## Al2Mg2BaN4 [Cm, #8]
ML-DFT (r2SCAN) results
hole effective mass: 1.6 mₑ

## CsPbVSe4 [P21/c]
ML-r²SCAN+rVV10 results
hole effective mass: 1.9 mₑ

## ZnCdSe2 [I-42d, #122]
ML-r²SCAN+rVV10 results
hole effective mass: 0.7 mₑ

## MgSn2O9P2 [Pnma, #62]
ML-r²SCAN+U results
hole effective mass: 2.6 mₑ

## In7Y7KCs3S18 [P21212, #18]
ML-HSE06+SOC results
hole effective mass: 1.0 mₑ

## Hf2MnCaSe6 [R3, #146]
ML-r²SCAN+rVV10 results
hole effective mass: 1.9 mₑ

## RaMoF6 [R-3]
ML-r²SCAN+U results
hole effective mass: 20 mₑ

## AgTeSbO3 [P212121, #19]
ML-DFT (r2SCAN) results
hole effective mass: 2.4 mₑ

## Mn3Na2Br6Cl2 [R-3m, #166]
ML-r²SCAN+U+rVV10 results
hole effective mass: 2.6 mₑ

## Ni3As2O8 [P-1, #2]
ML-r²SCAN+U results
hole effective mass: 8 mₑ

## Ga2C2O7 [P21/c, #14]
ML-r²SCAN, without spin-orbit coupling, averaged at 300 K, over all directions results
direction-averaged hole mass: 4 mₑ

## Sr6TiSi5O18 [C2]
ML-r²SCAN+rVV10 results
hole effective mass: 9 mₑ

## Mg5O6H2 [P-3m1, #164]
ML-r²SCAN+rVV10 results
hole effective mass: 3.0 mₑ

## NpSr2K3S6 [C2/m, #12]
ML-r²SCAN+rVV10 results
hole effective mass: 10 mₑ

## C6H4O2NBr [P-1]
ML-r²SCAN+rVV10 results
hole effective mass: 5 mₑ

## Zn3AgPS6 [Cc, #9]
ML-DFT (r2SCAN) results
hole effective mass: 1.5 mₑ